We used a machine-learned model to estimate what the named method would give for every value below; these are not calculations or measurements. Some random noise has been added.

Using ML-predicted HSE06, we find that the pairing energy (isolated neutral defects minus neutral pair, positive if bound) for a pair of adjacent defects in germanium comprising interstitial Cu and one Te atom in place of a host Ge atom is 0.16 eV.
At the ML-predicted HSE06 level, the pair binding energy for Sc at an interstitial site in the first coordination shell of one Ru atom in an interstitial position in Si (remark: all defects neutral) is 1.3 eV.
We consider one Nb atom in an interstitial position in the first coordination shell of the Ti_i defect in germanium, for which the ML-predicted HSE06 neutral-state binding energy is 1.3 eV.
In the case of a vacancy with one Al and one Sn on neighbouring lattice sites in Ge (Fd-3m) (remark: all defects neutral), the cumulative binding energy from ML-predicted HSE06 is 1.3 eV.
The binding energy for interstitial H adjacent to an extra Hf atom between lattice sites in SiGe (F-43m) (remark: all defects neutral), according to ML-predicted HSE06, is about 1.7 eV.
We report the ML-predicted HSE06 pairwise binding energy for the nearest-neighbour pair of La on a host lattice site and the Pt_i defect in Ge (remark: all defects neutral) as 2.60 eV.
For reference, the ML-predicted HSE06 neutral-interstitial binding energy for a vacancy whose nearest neighbours include four In in Ge (Fd-3m) after capturing an extra Ta atom between lattice sites is 1.8 eV.
Question: For a single N interstitial added to a vacancy whose nearest neighbours include three Zn in Si, what is the capture energy (drop in energy on adding one neutral interstitial to the neutral cluster) in ML-predicted HSE06? Answer: 3.1 eV.
What does ML-predicted HSE06 give for the pairing energy (isolated neutral defects minus neutral pair, positive if bound) of Si containing Hf substituting for Si and the Zr interstitial as nearest neighbours? about 1.20 eV.
Result for an interstitial Ag atom and the Nb_i defect on neighbouring sites in Si (remark: all defects neutral), ML-predicted HSE06 level, defect-pair binding energy: 1.08 eV.
Based on ML-predicted HSE06, the binding energy of the added interstitial for a single Co interstitial trapped by a vacant site bordered by one C in substitutional positions in germanium (remark: all defects neutral) is estimated at about 3.9 eV.
Within the ML-predicted HSE06 approximation, the interstitial-to-cluster binding energy for interstitial vanadium attached to a vacancy with two Al on neighbouring lattice sites in Si (remark: all defects neutral) takes the value 2.3 eV.
In the ML-predicted HSE06 description of the first-neighbour pair formed by interstitial Al and substitutional S on the Si site in Si (Fd-3m), the neutral-state binding energy is 1.8 eV.
System: a defect pair in SiGe, ordered as zinc blende (the real alloy is random) with the Ca-on-Ge substitution next to a single La atom replacing Ge; functional: ML-predicted HSE06; pairing energy (isolated neutral defects minus neutral pair, positive if bound): about 1.42 eV.
With the ML-predicted HSE06 functional, the pair binding energy (neutral charge states, negative if unbound) for the nearest-neighbour configuration of a single Cu interstitial and an extra Hf atom between lattice sites in Ge (Fd-3m) works out to 0.72 eV.
